Estimates, from a fitted model

Columns: ML-estimated Poisson's ratio; ML-estimated thermal conductivity κ [W/m·K]; ML-estimated melting point [K]
C5H2NSe1.8S1.2 | 0.29 2.6 580
sodium gadolinium hafnium oxide (Na4Gd2Hf2O9) | 0.26 2.1 2000
Rb2Mg3ZrH6O9 | 0.26 1.6 1100
B2S | 0.16 80 1900
ScMg2 | 0.25 24 1200
rubidium samarium cadmium bromide (Rb3Sm3Cd2Br16) | 0.29 0.48 850
Nd3SiSe2N3 | 0.27 2.5 1900
terbium iron copper silicide (Tb2Fe3Cu9Si7) | 0.26 6.4 1300